# Properties predicted by machine learning for materials that may not exist (not first-principles results)

Crystal	Symmetry	Theory	Remark	Result
Si$_{0.63}$Ti$_{0.37}$O$_{x}$N$_{y}$ glass (N/(N+O) = 0.5)	-	ML-r2SCAN with HSE06's shift	a learned potential made the glass; this method failed a lab check	predicted optical band gap E$_{g}$ from the Tauc plot 3.38 eV
ZnCdSe (Zn fraction 0.5625)–Hg$_{0.4375}$Mg$_{0.5625}$S$_{0.1875}$Se$_{0.8125}$ heterointerface, (001) orientation, at the in-plane lattice constant of Zn$_{0.625}$Cd$_{0.375}$Se	-	ML-HSE06+SOC	this method failed a lab check	conduction band discontinuity ΔE$_{c}$ (positive if higher in Hg$_{0.4375}$Mg$_{0.5625}$S$_{0.1875}$Se$_{0.8125}$) -0.33 eV
Ni2Ge3	P4/mmm	ML-r2SCAN, quasi-harmonic to first order	-	direction-averaged linear expansion coefficient α$_{L}$(300 K) computed with the r2SCAN functional 14.6 10⁻⁶/K
P4/nmm ThOTe(001) on P-4m2 InGaAs2(100) [zincblende (110)]	-	ML-r2SCAN+rVV10 with HSE06 band edges	-	valence band discontinuity ΔE$_{v}$ (positive if higher in ThOTe) -0.53 eV
InSb(110) covered by MgF$_{2}$(100)	-	ML-r2SCAN+rVV10	this method failed a lab check	interfacial work of separation 0.29 J/m^2
LaMg$_{5}$Pt$_{6}$ intermetallic	Cmmm	ML-r2SCAN meta-GGA	-	G-modulus 42.0 GPa
lanthanum zinc antimonide (La$_{4}$ZnSb$_{2}$)	I$\bar{4}$2d	ML-r2SCAN+rVV10	-	predicted band gap 0.00 eV
amorphous ZnO/SiO2-doped HfO2 (7 mol% ZnO and 5 mol% SiO2)	-	ML-r2SCAN+rVV10	a learned potential made the glass	formation energy per atom -3.60 eV atom⁻¹
potassium palladium telluride (K$_{2}$PdTe$_{2}$)	Immm	ML-r2SCAN meta-GGA	-	K$_{0}$ 24.6 GPa
LaZnAsO	P42$_{1}$2	ML-r2SCAN+rVV10	-	effective mass of electrons 0.34 m₀
1L WSi$_{2}$N$_{4}$ on an Au(100) electrode	-	ML-r2SCAN+rVV10 with HSE06 band edges	this method failed a lab check	n-type SBH 1.48 eV
LaGaO$_{3}$–PbTiO$_{3}$ heterointerface, (001) orientation, at the in-plane lattice constant of KTa$_{0.75}$Sb$_{0.25}$O$_{3}$	-	an ML model of a dielectric-dependent hybrid+SOC	this method failed a lab check	conduction band discontinuity ΔE$_{c}$ (positive if higher in PbTiO$_{3}$) -1.97 eV